Surrogate-model predictions

| Crystal | Symmetry | Case | Method | Remark | Result |
|---|---|---|---|---|---|
| 4H-SiC | P63mc | F on C's site next to I on Si's site | ML-estimated HSE06 | shallow levels aren't counted | E_c − ε(3+/2+) 2.44 eV |
| beta-Si3N4 | - | B-Be pair (BSi–BeSi) | estimated HSE06 | shallow levels aren't counted | ε(0/-) − E_v 0.73 eV |
| 2H-WSe2 | - | Mo-Re pair (MoW–ReW) | estimated HSE06 | shallow levels aren't counted | ε(0/-) − E_v 1.44 eV |
| baddeleyite-type HfO2 | - | Si-W pair (SiO–WHf) | ML-estimated HSE06 | - | association energy (positive = bound) for Si_O^6+ + W_Hf^2+ ⇌ (Si_O–W_Hf)^8+ -1.98 eV |
| theta-Al2O3 | - | Ba-W pair (BaAl–WAl) | estimated HSE06 | - | association energy (positive = bound) for Ba_Al^0 + W_Al^3+ ⇌ (Ba_Al–W_Al)^3+ 0.27 eV |
| tetragonal ZrO2 (zirconium oxide) | P4_2/nmc, No. 137 | interstitial Ar diffusion, tetragonal, q=0 | ML-r2SCAN | - | migration barrier 1.39 eV |
| monoclinic InGaZnO4 (indium gallium zinc oxide) | P2/m, No. 10 | Ca-Ca pair (CaZn–CaZn), alloy in an ordered configuration | ML-HSE06 | - | association energy (positive = bound) for n-type limit, E_F = E_c -0.02 eV |
| InP (indium phosphide) | - | Si-W pair (SiIn–WIn) | surrogate HSE06 | - | association energy (positive = bound) for Si_In^+ + W_In^3+ ⇌ (Si_In–W_In)^4+ -0.83 eV |
| hexagonal BN | - | Ag-F pair (AgB–FN) | surrogate HSE06 | - | association energy (positive = bound) for Ag_B^- + F_N^+ ⇌ (Ag_B–F_N)^0 5.34 eV |
| cubic diamond (C) | - | Te-Fe pair (Te_C–Fe_i) | surrogate HSE06 | - | association energy (positive = bound) for Te_C^0 + Fe_i^- ⇌ (Te_C–Fe_i)^- 2.42 eV |
| GaN (gallium nitride) | - | Y-Ga pair (Y_Ga–Ga_i) | ML-predicted HSE06 | - | association energy (positive = bound) for Y_Ga^0 + Ga_i^3+ ⇌ (Y_Ga–Ga_i)^3+ 1 eV |
| Si | - | Cr-O pair (Cr_i–O_i) | surrogate HSE06 | shallow levels aren't counted | ε(+/0) − E_v 1.13 eV |
| 2H-MoS2 | P63/mmc | Sr on Mo's site next to interstitial K | ML-HSE06 | - | association energy (positive = bound) for Sr_Mo^- + K_i^+ ⇌ (Sr_Mo–K_i)^0 0.61 eV |
| TaC | Fm-3m | Pt migration by the vacancy mechanism, rock-salt, on C's site, paired with a vacancy of C | surrogate r2SCAN | - | migration barrier 3.92 eV |
| ZnSe (zinc selenide) | - | interstitial W diffusion, q=+1 | ML-estimated r2SCAN | - | migration barrier 0.89 eV |
| α-SnO | P4/nmm | Nb on Sn's site next to Sc on Sn's site | surrogate HSE06 | - | association energy (positive = bound) for E_F = E_v + E_g/2 0.33 eV |
| tetragonal SrTiO3 | - | vacancy-K pair (V_Ti–K_i) | ML-estimated HSE06 | - | association energy (positive = bound) for neutral defects 3.09 eV |
| tetragonal ZrSiO4 | I4_1/amd, No. 141 | F-Fe pair (FO–FeZr) | ML-predicted HSE06 | - | association energy (positive = bound) for F_O^+ + Fe_Zr^2- ⇌ (F_O–Fe_Zr)^- 1.28 eV |
| rhombohedral perovskite LaAlO3 | - | As-Li pair (As_Al–Li_i) | estimated HSE06 | - | association energy (positive = bound) for As_Al^2+ + Li_i^+ ⇌ (As_Al–Li_i)^3+ -0.16 eV |
| trigonal SiO2 | P3_221, No. 154 | interstitial Sb diffusion, α-quartz, q=+5 | surrogate r2SCAN | - | migration barrier 1.56 eV |
| monoclinic ordered Hf0.5Zr0.5O2 | Pc, No. 7 | Ag-Li pair (Ag_Hf–Li_i), alloy in an ordered configuration | ML-predicted HSE06 | - | association energy (positive = bound) for Ag_Hf^2- + Li_i^+ ⇌ (Ag_Hf–Li_i)^- 0.95 eV |
| bixbyite In2O3 | - | P-O pair (P_O–O_i) | ML-HSE06 | - | association energy (positive = bound) for P_O^+ + O_i^0 ⇌ (P_O–O_i)^+ 2.47 eV |
| AlN (aluminum nitride) | - | Mg-Na pair (Mg_Al–Na_i) | ML-estimated HSE06 | - | association energy (positive = bound) for Mg_Al^0 + Na_i^+ ⇌ (Mg_Al–Na_i)^+ 0.3 eV |
| beta-Ga2O3 | - | Cl-Na pair (ClO–NaGa) | surrogate HSE06 | shallow levels aren't counted | ε(2+/+) − E_v 0.35 eV |